# Machine-learning estimates for materials that may not exist

Within ML-DFT-r2SCAN, orthorhombic CrFeP2 (chromium iron phosphide) (Pmc2_1) is found to have a phonon-limited resistivity at 300 K of 58 μΩ cm. Within ML-DFT-r2SCAN, rhombohedral Lu(OH)3 (R-3) is found to have an electronic permittivity of 2.96. Within ML-DFT-r2SCAN, tetragonal UNiC2 (uranium nickel carbide) (P4/nmm) is found to have a plasma frequency of 2.03 eV. A S self-interstitial in cubic HgSc2S4 (mercury scandium sulfide) (Fd-3m) (in the growth limit that most favours this defect) was studied in ML-r2SCAN with HSE06 band edges (remark: further charges may be stable), where its formation energy with Fermi level in mid gap equals 1.47 eV. Within ML-r2SCAN+rVV10 with HSE06 band edges, 1L bismuth selenide on a lead(111) electrode (remark: this method failed a lab check) is found to have an electron barrier of -0.84 eV. monoclinic Tl2TeS3 (P2_1/c) was studied in ML-DFT-HSE06, where its predicted band gap equals 1.88 eV. BaSrPt2O6 (P31m) was studied in ML-r2SCAN and HSE06, where its electronic permittivity equals 4.50. Within ML-r2SCAN with HSE06's shift, Sn–W–Si–O glass (15.3 at.% Sn, 8 at.% W, 7.4 at.% Si and 69.3 at.% O) (remark: a learned potential made the glass; this method failed a lab check) is found to have a predicted Tauc gap of 3.89 eV. monoclinic AlO (aluminum oxide) (C2/m) was studied in ML-r2SCAN+U (remark: without LO-TO splitting), where its top optical phonon equals 775 cm-1. 1L bismuth oxychloride on a graphite electrode was studied in ML-r2SCAN+rVV10, where its unrelaxed work of separation equals 0.25 J/m². Within ML-DFT-r2SCAN, GaGeSe glass (atomic ratio Ga:Ge:Se = 16:22:62) (remark: a learned potential made the glass) is found to have a static dielectric constant of 11.1. monoclinic Ba4AlVO8 (barium aluminum vanadium oxide) (Pc) was studied in ML-DFT-r2SCAN, where its predicted band gap equals 3.16 eV. the germanium(111)/TiRu interface was studied in ML-DFT-r2SCAN, where its interface energy equals 1.07 J/m². A neutral missing Lu atom in monoclinic LuV5SiPd2Ru6 (P2/m) (lutetium-rich environment) was studied in ML-DFT-r2SCAN, where its defect formation energy equals 3.63 eV. W(110) on WO3(010) (monoclinic tungsten trioxide structure) was studied in ML-r2SCAN+rVV10 (remark: this method failed a lab check), where its work of separation equals 1.76 J/m². Within ML-DFT-r2SCAN, amorphous Fe87B8Sc5 (remark: a learned potential made the glass) is found to have a density of 7.18 g/cm³. Within ML-DFT-r2SCAN, triclinic Ag2GaCO4 (P1) is found to have a predicted band gap of 0.07 eV. Within ML-HSE06+SOC, the GaSb0.625As0.375–Al0.5Ga0.5As0.5625Sb0.4375 heterointerface, (001) orientation, at the in-plane lattice constant of InP (remark: this method failed a lab check) is found to have a hole barrier from the first layer into the second of 0.40 eV. Within ML-DFT-r2SCAN, AuRe on amorphous ZrO2 (remark: a learned potential made the glass; this method failed a lab check) is found to have an effective work function of 4.52 eV. the β-Ga2O3–β-Ga0.5Al1.5O3 heterointerface, (001) orientation, at the in-plane lattice constant of β-Al0.75Ga1.25O3 was studied in an ML model of a dielectric-dependent hybrid+SOC (remark: this method failed a lab check), where its hole barrier from the first layer into the second equals 0.29 eV. The (170) surface of BaCuGa3 (Cmcm) was studied in ML-r2SCAN+rVV10, where its work function equals 3.36 eV. tetragonal Ca3Sb (calcium antimonide) (P4/nmm) was studied in ML-DFT-r2SCAN, where its bulk modulus equals 30.8 GPa. Within ML-r2SCAN+rVV10, tetragonal NaCu2PSe4 (110) (I-42m) (from the bulk band edges) is found to have an ionization energy of 5.01 eV. Within ML-r2SCAN+U and HSE06, trigonal SbZnTlF6 (P-31c) is found to have an electronic permittivity of 2.59.